amorphous Rh87Mg13 oxide was studied in ML-HSE06 (remark: a learned potential made the glass), where its estimated band gap including tail states equals 3.59 eV.